Q: What does ML-r²SCAN give for NbCu2Pt [P4/mmm]?
A: The minimum plasma energy ħω_p is 4.71 eV.

Q: What does ML-r2SCAN+rVV10 give for Hf6H20C6N2O5 [I-43m]?
A: The m*_DOS,h is 8.0 mₑ.

Q: What does ML-r²SCAN give for La6Y2Pa4Co3 [P42/mmc]?
A: The K/G is 1.96.

Task: estimate the ML-r²SCAN result for orthorhombic Ca1 Ge2 Ir2 [#69].
Answer: C_abs/V of a small sphere in water (700–1350 nm) 6.41 μm²/μm³